- GdRhO3 in Pnma, at a temperature of 300 K: ML-r²SCAN+U phonon thermal conductivity of the isotopically pure crystal 6.4 W/m·K
- Ba3Sr2Ta4O15(0001) surface in P-3m1: ML-DFT-r2SCAN ionization energy 5.19 eV
- CdAsSe3 homobilayer: ML-r²SCAN+rVV10 (remark: this method failed a lab check) work of separation W_sep 0.266 J/m^2
- LiBS2 in I-42d, Li hopping between interstitial positions, ion charge: 1, path: the easiest: ML-r²SCAN on a learned potential's paths E_m 0.22 eV